Rough figures, taken from calculations and perturbed at random

monoclinic HfO2, N at an O site paired with a missing O atom
functional: approximate HSE06
remark: the host may rearrange around N_O–v_O(+7); N_O–v_O(+7) may not be converged; N_O(+5) may not be converged
binding energy for N_O(+5) + v_O(+2) → N_O–v_O(+7): -0.83 eV